These calculated values have been blurred a little, so none is exact.

Evaluating the binding energy of the complex (isolated defects minus complex) for F_O′ + H_i′ → (F_O-H_i)′′ for a pair made of a fluorine dopant on an oxygen site and the hydrogen interstitial (F_O–H_i) in hafnon (HfSiO4) (remark: the host may rearrange around F_O–H_i(-2); the host may rearrange around F_O(-1)) with approximate PBE0 gives about -0.1 eV.
We report the approximate HSE06 hybrid DFT binding energy of the complex (isolated defects minus complex) for Al_Ge′ + N_O^{••••} → (Al_Ge-N_O)^{•••} for Al on Ge's site next to N on O's site in rutile GeO2 (P42/mnm) (remark: Al_Ge–N_O(+3) has rearranged away from the named sites; the host may rearrange around N_O(+4)) as 2.99 eV.
For Ge on Al's site next to Li on Al's site in wurtzite AlN (P63mc), the binding energy of the complex (isolated defects minus complex) for Fermi level at the valence band maximum expected from approximate HSE06 hybrid DFT is 0.01 eV.
Applied to a pair made of a nitrogen dopant on an oxygen site and a tin dopant on a gallium site (N_O–Sn_Ga) in beta-Ga2O3, approximate r2SCAN meta-GGA gives the binding energy of the complex (isolated defects minus complex) for N_O^{•} + Sn_Ga^{•} → (N_O-Sn_Ga)^{••} as about -0.51 eV.
The approximate PBE0 functional places the binding energy of the complex (isolated defects minus complex) for F_O^{•} + V_O^{×} → (F_O-V_O)^{•} for F on O's site next to a vacancy of O in monoclinic ZrO2 (P21/c) at -0.05 eV.
The approximate r2SCAN meta-GGA functional places the binding energy of the complex (isolated defects minus complex) for Mg_Hf′′ + V_O^{•} → (Mg_Hf-V_O)′ for a pair made of a magnesium dopant on a hafnium site and an oxygen-site vacancy (Mg_Hf–V_O) in o-HfO2 (Pca2_1) at about 0.7 eV.
Applied to a pair made of the fluorine interstitial and the hydrogen interstitial (F_i–H_i) in quartz (SiO2) (P3_221) (remark: F_i can rearrange into a lower defect), approximate PBE0 gives the binding energy of the complex (isolated defects minus complex) for F_i′ + H_i′ → (F_i-H_i)′′ as -0.30 eV.
The binding energy of the complex (isolated defects minus complex) for Zn_Ga′ + V_Ga^{×} + h⁺ → (Zn_Ga-V_Ga)^{×} that approximate HSE06 hybrid DFT assigns to Zn on Ga's site next to a vacancy of Ga in zinc-blende GaAs (F-43m) (remark: Zn_Ga–v_Ga(0) can rearrange into a lower defect; the host may rearrange around Zn_Ga–v_Ga(0); Zn_Ga–v_Ga can rearrange into a lower defect; v_Ga can rearrange into a lower defect) is about 0.75 eV.
Applied to a pair made of an aluminum dopant on a germanium site and a gallium dopant on a germanium site (Al_Ge–Ga_Ge) in rutile GeO2 (P4_2/mnm), approximate PBE0 gives the binding energy of the complex (isolated defects minus complex) for Al_Ge^{×} + Ga_Ge^{×} → (Al_Ge-Ga_Ge)^{×} as about 0.50 eV.
